ML-r²SCAN+rVV10 predicts that Eu2PI (No. 166) has a bulk elastic modulus of 36.4 GPa.

ML-r²SCAN gives Zn4Na10Se9 (No. 137) an ε_elec from r2SCAN of 4.52.

ML-r²SCAN+rVV10 gives Cc Cu2SiSe3(010) on P-43m Cu3TaTe4(100) (remark: this method failed a lab check) a work of separation W_sep of 0.43 J/m2.

ML-DD-r²SCANH predicts that Gd2SiO5 (No. 141) has an estimated band gap of 7.40 eV.

ML-r²SCAN+rVV10 with HSE06 band edges predicts that Pnma YF3(010) on P-4m2 Si3Ge(112) [diamond structure (110)] has a hole barrier from YF3 into Si3Ge of -6.54 eV.

ML-RPBE predicts that the (100) face of PtGe (No. 5) has an Ead of N using RPBE of 1.42 eV.

ML-PBEsol gives HfMnSi (Pnma) a formation energy from the elements of -0.67 eV atom⁻¹.

ML-r²SCAN+rVV10 predicts that a rock-salt NaI(110)/cubic ZrO2(110) junction (remark: this method failed a lab check) has a work of separation W_sep of 0.65 J/m2.

ML-HSE06 predicts that LiYTeS (No. 62) has an estimated band gap of 2.13 eV.

ML-HSE06 predicts that AsOCl (No. 24) has an estimated band gap of 4.39 eV.

ML-r²SCAN gives NbMgCaN3 (No. 63) a static εr of 38.0.

ML-r²SCAN gives Rh4SrP2 (No. 136) a bulk elastic modulus of 179 GPa.

ML-r²SCAN+rVV10 predicts that bilayer La2PI2 (remark: this method failed a lab check) has an ideal work of separation of 0.207 J/m2.

ML-r²SCAN with HSE06's shift gives amorphous 79.6SiO2·18.4SrO·2B2O3 (remark: a learned potential made the glass; this method failed a lab check) an estimated Tauc gap of 6.69 eV.

ML-r²SCAN+rVV10 predicts that the (010) face of InZn4AsSe4 (No. 1) has an ionization potential of 5.67 eV.

ML-r²SCAN gives a dilute Nb dopant in Pt a solution energy referenced to the solute's elemental chemical potential of -3.55 eV.